Estimates, from a fitted model

Columns: ML-estimated volume per atom [Å³]; ML-estimated shear modulus [GPa]; ML-estimated characteristic Debye temperature [K]; ML-estimated elastic modulus E [GPa]; ML-estimated enthalpy of formation [eV/atom]
MgScAu 19.78, 30.4, 247, 83, -0.66
CdBiIO2 21.0, 21.2, 183, 54, -1.1
Ca2.1Tb1.9Bi3 30.3, 27.1, 184, 67, -1.0
orthorhombic Ga2FeSi2O7F2 (Pnma) 11.34, 61, 557, 156, -2.7
BaNbPO6 14.48, 39.2, 381, 100, -3.0
SrNi2As2O8 (P-1) 12.33, 42.8, 403, 105, -1.8
TaH4Ag3N2F6 11.98, 10.9, 200, 28.8, -1.4
KLi6LaCoO6 11.18, 45.6, 508, 114, -2.2